Predictions of a model fitted to DFT (not simulated directly)

[ML-r2SCAN+rVV10] Nb-B-Hf-O glass (30 at.% B, 29 at.% Hf and 10 at.% O, balance Nb, density 2.384 g/cm³) (remark: a learned potential made the glass): Young's modulus = 191 GPa
[ML-r2SCAN+rVV10] Se-Ga-Te glass (15 at.% Ga and 15 at.% Te, balance Se) (remark: a learned potential made the glass): Young's modulus = 18.4 GPa
[ML-r2SCAN+rVV10] Hf-Se-Na glass (14 at.% Se and 9 at.% Na, balance Hf) (remark: a learned potential made the glass): Young's modulus = 78 GPa
[ML-r2SCAN+rVV10] amorphous Hf46Si20Zr19Al15 oxide (remark: a learned potential made the glass): Young's modulus = 127 GPa